Estimates for ideal, clean interfaces

formula; functional; remark; result
AgBr(111) on a NiBr₂(0001) substrate; ML-predicted r2SCAN+rVV10; -; work per unit area to separate the interface into two free surfaces 0.25 J m⁻²
MnPd(101) on a NbGa₃(112) substrate; ML-predicted r2SCAN+rVV10; -; work per unit area to separate the interface into two free surfaces 2.97 J m⁻²
LaCu₂(0001) on a NdCd(111) substrate; ML-predicted r2SCAN+rVV10; -; work per unit area to separate the interface into two free surfaces 2.39 J m⁻²
CuAl₂(211) on a Pd(111) substrate; ML-predicted r2SCAN+rVV10; -; work per unit area to separate the interface into two free surfaces 4.45 J m⁻²
AgInS₂(110) on a CaSe(100) substrate; ML-predicted r2SCAN+rVV10; -; work per unit area to separate the interface into two free surfaces 0.68 J m⁻²
Ta₂Se(001) on a CuAu(001) substrate; ML-predicted r2SCAN+rVV10; -; work per unit area to separate the interface into two free surfaces 1.38 J m⁻²
Ag(111) on an AlGaN₂(010) [wurtzite (10-10)] substrate; ML-predicted r2SCAN+rVV10; this method failed a lab check: work of separation; work per unit area to separate the interface into two free surfaces 1.45 J m⁻²
Zn(0001) on MoN(10−11) (δ-MoN structure); ML-predicted r2SCAN+rVV10; this method has passed no lab check, and failed one on pairs that react; reversible work per unit area to separate the interface into two free surfaces 2.16 J m⁻²
Ni₃N(0001) on a Ge(111) substrate; ML-predicted r2SCAN+rVV10; this method failed a lab check: work of separation; work per unit area to separate the interface into two free surfaces 3.04 J m⁻²
YGa₂(101̄1) on a ZrSi(001) substrate; ML-predicted r2SCAN+rVV10; -; work per unit area to separate the interface into two free surfaces 2.06 J m⁻²
Pmn21 Cu2MgSiS4(010) on Pmn21 Cu3AsS4(010); ML-predicted r2SCAN+rVV10; -; work per unit area to separate the interface into two free surfaces 0.85 J m⁻²
Ir₂Si(001) on a ThN(100) substrate; ML-predicted r2SCAN+rVV10; -; work per unit area to separate the interface into two free surfaces 3.13 J m⁻²
LuMg(100) on a ScB₂(112̄0) substrate; ML-predicted r2SCAN+rVV10; -; work per unit area to separate the interface into two free surfaces 3.41 J m⁻²
RbI(100) on a CuCl(110) substrate; ML-predicted r2SCAN+rVV10; -; work per unit area to separate the interface into two free surfaces 0.19 J m⁻²
Y(0001) deposited on CuAl2-structured Ni₂B(101); ML-predicted r2SCAN+rVV10; this method has passed no lab check, and failed one on pairs that react; reversible work per unit area to separate the interface into two free surfaces 4.21 J m⁻²
ScNi₂(111) on a Ba₅Nb₄O₁₅(0001) substrate; ML-predicted r2SCAN+rVV10; this method failed a lab check: work of separation; work per unit area to separate the interface into two free surfaces 2.45 J m⁻²